Crystal & Method & Remark & Interfacial work of separation [J/m^2] \\
\hline
Fd-3m Lu2Ti2O7(100) on P42/nmc HfO2(101) & ML-r2SCAN+rVV10 & this method failed a lab check & 1.9 \\
R-3 ZnSnF6(01-12) on I4/mcm BaTe2(100) & ML-r2SCAN+rVV10 & this method failed a lab check & 0.8 \\
Pm-3m LaCd(110) on Aea2 Si2CN4(100) & ML-r2SCAN+rVV10 & this method failed a lab check & 1.8 \\
tetragonal YSi2 (001) grown on tetragonal CuBSe2 (110), lattice match 2 & ML-r2SCAN+rVV10 & this method failed a lab check & 0.7 \\
cubic ZrRh3 (100) grown on monoclinic Y2SiO5 (10-1) & ML-r2SCAN+rVV10 & this method failed a lab check & 1.6 \\
orthorhombic Mo2C (101) grown on rhombohedral NaTlO2 (10-14) & ML-r2SCAN+rVV10 & this method failed a lab check & 3.2 \\
rhombohedral PrAlO3 (10-14) grown on orthorhombic AlGaN2 (010) [wurtzite (10-10)] & ML-r2SCAN+rVV10 & this method failed a lab check & 1.9 \\
tetragonal IrO2 (110) grown on tetragonal MgF2 (110) & ML-r2SCAN+rVV10 & this method failed a lab check & 1.3 \\
orthorhombic Bi2MoO6 (120) grown on orthorhombic PtSi (011) & ML-r2SCAN+rVV10 & this method failed a lab check & 1.5 \\
tetragonal ZnP2 (001) grown on rhombohedral Al6Ge5 (10-11) & ML-r2SCAN+rVV10 & this method failed a lab check & 1.2 \\
Fm-3m Al(111) on Cc Cu2SiSe3(010) & ML-r2SCAN+rVV10 & this method failed a lab check & 1.0 \\
SiC (111)B (F-43m) grown on monoclinic BaO2H2 (10-1), lattice match 2 & ML-r2SCAN+rVV10 & this method failed a lab check & 1.9 \\
orthorhombic Li2PdO2 (001) grown on rhombohedral MgTiO3 (01-12) & ML-r2SCAN+rVV10 & this method failed a lab check & 1.6 \\
cubic ErMg (100) grown on hexagonal K3Bi (0001) & ML-r2SCAN+rVV10 & this method failed a lab check & 0.7 \\
cubic YPt3 (100) grown on hexagonal Ta2AlC (0001) & ML-r2SCAN+rVV10 & this method failed a lab check & 5.9 \\
orthorhombic ZrSi2 (021) grown on trigonal SiO2 (10-11), lattice match 2 & ML-r2SCAN+rVV10 & this method failed a lab check & 2.1 \\
P-4m2 Si3Ge(112) [diamond structure (110)] on Pna21 ZnGeN2(010) & ML-r2SCAN+rVV10 & this method failed a lab check & 2.6 \\
orthorhombic V3B4 (001) grown on cubic ZnAl2S4 (110) & ML-r2SCAN+rVV10 & this method failed a lab check & 2.1 \\
rhombohedral Ni3Se2 (10-11) grown on cubic GaAs (100), lattice match 2 & ML-r2SCAN+rVV10 & this method failed a lab check & 1.1 \\
trigonal AlAsO4 (01-12) grown on rhombohedral MoB2 (10-11) & ML-r2SCAN+rVV10 & this method failed a lab check & 2.3 \\
tetragonal Mo2N (101) grown on rhombohedral Ba3W2O9 (01-12) & ML-r2SCAN+rVV10 & this method failed a lab check & 1.7 \\
Pm-3m K3OI(110) on Pm-3m KMnF3(110) & ML-r2SCAN+rVV10 & this method failed a lab check & 0.4 \\
P4/nmm LaOF(101) on R-3m NaYS2(0001) & ML-r2SCAN+rVV10 & this method failed a lab check & 0.6 \\
hexagonal Ti (10-10) grown on orthorhombic Cu2SnTe3 (101) & ML-r2SCAN+rVV10 & this method failed a lab check & 3.0 \\